Estimates for ideal, clean interfaces

crystal  functional  W_sep [J/m²]
CoSi2(111)/WC(10-11)  ML-predicted r²SCAN+rVV10  3.66
PtSi(100)/hexagonal Co(10-11)  ML-predicted r²SCAN+rVV10  3.66